Approximate values from a learned model for known or invented materials (not first-principles results).

CaO8PtV2 (P-3m1, No. 164) by ML-r2SCAN -> enthalpy of formation -2.21 eV atom⁻¹
Y5AuTe4 (I4/m), (001) surface by ML-r2SCAN -> r2SCAN Ead(NH3) -0.96 eV